## Ag(001)/antifluorite-type Na2O(111) interface
ML-r²SCAN+rVV10 results
remark: this method failed a lab check
interface separation energy: 0.50 J m-2

## HfSi2(010) (Cmcm)/In4Sn3O12(001) (P-1) junction
ML-r²SCAN+rVV10 results
remark: this method failed a lab check
work of separation per unit area: 2.83 J m-2

## amorphous Si68Al32 oxynitride with 12% N
ML-HSE06 results
remark: a learned potential made the glass
predicted E_gap (incl. tail states): 5.05 eV

## SrCa3Ni4Si8O24 (P2, no. 3)
ML-r2SCAN results
CBM effective mass: 28 mₑ